According to ML-r2SCAN+rVV10 with HSE06 band edges, an Au(001) coating on AlF3(11−20) has an electron barrier of 1.99 eV.
According to ML-r2SCAN+rVV10 with HSE06 band edges, Cu(111) on SrMoO4(112) (scheelite structure) has an electron barrier of 1.09 eV.
According to ML-r2SCAN+rVV10 with HSE06 band edges, a Mo(110) coating on YF3(111) has an electron barrier of 3.65 eV.
At the ML-r2SCAN+rVV10 with HSE06 band edges level, a CoAl(110) coating on TiO2-terminated BaTiO3(001) shows an electron barrier of 0.03 eV.
At the ML-r2SCAN+rVV10 with HSE06 band edges level, a TiN(001) coating on CaSnO3(001) shows an electron barrier of 0.24 eV.
At the ML-r2SCAN+rVV10 with HSE06 band edges level, a Zn(0001) coating on SnO(001) shows an electron barrier of -0.27 eV.
At the ML-r2SCAN+rVV10 with HSE06 band edges level, a Be(0001) coating on CaO(001) shows an electron barrier of 3.66 eV.
At the ML-r2SCAN+rVV10 with HSE06 band edges level, a TiN(001) coating on LiCl(001) shows an electron barrier of 2.56 eV.
According to ML-r2SCAN+rVV10 with HSE06 band edges, a CuPd(110) coating on BaF2(110) has an electron barrier of 4.18 eV.
At the ML-r2SCAN+rVV10 with HSE06 band edges level, Rh(111) on PbO(001) (litharge structure) shows an electron barrier of 0.80 eV.
At the ML-r2SCAN+rVV10 with HSE06 band edges level, a Nb(110) coating on Mg-terminated KMgF3(001) shows an electron barrier of 3.48 eV.
According to ML-r2SCAN+rVV10 with HSE06 band edges, a Sn(100) coating on La-terminated La2SiO5(010) has an electron barrier of 2.42 eV.
According to ML-r2SCAN+rVV10 with HSE06 band edges, an Al3Sc(111) coating on NaF(110) has an electron barrier of 2.17 eV.
According to ML-r2SCAN+rVV10 with HSE06 band edges, a Mo(110) coating on HfGeO4(001) has an electron barrier of 1.95 eV.
According to ML-r2SCAN+rVV10 with HSE06 band edges, a CuAu(101) coating on CaCO3(10−14) has an electron barrier of 4.04 eV.
At the ML-r2SCAN+rVV10 with HSE06 band edges level, a Rh(111) coating on BAs(110) shows an electron barrier of 1.55 eV.
According to ML-r2SCAN+rVV10 with HSE06 band edges, an Al(001) coating on K-terminated KMgF3(001) has an electron barrier of 4.42 eV.
At the ML-r2SCAN+rVV10 with HSE06 band edges level, NiAl(110) on Y2O3(110) (bixbyite structure) shows an electron barrier of 2.09 eV.
At the ML-r2SCAN+rVV10 with HSE06 band edges level, a Pd(001) coating on K-terminated KMgF3(001) shows an electron barrier of 5.69 eV.
According to ML-r2SCAN+rVV10 with HSE06 band edges, a Tl(0001) coating on CaCO3(10−14) has an electron barrier of 3.14 eV.
According to ML-r2SCAN+rVV10 with HSE06 band edges, an Ir(001) coating on Hf-terminated SrHfO3(010) has an electron barrier of 3.06 eV.
According to ML-r2SCAN+rVV10 with HSE06 band edges, a W(110) coating on LaOBr(001) has an electron barrier of 1.36 eV.
According to ML-r2SCAN+rVV10 with HSE06 band edges, Ag(111) on ZnGa2O4(001) (spinel structure) has an electron barrier of 1.19 eV.
According to ML-r2SCAN+rVV10 with HSE06 band edges, a Pd(111) coating on SrHfO3(001) has an electron barrier of 2.73 eV.